Predictions of a model fitted to DFT for real and hypothetical materials (not simulated directly):

Calculations on TiCr₂C₂ in Cmcm with ML-r2SCAN+rVV10 yield a cohesive energy of 5.96 eV/atom.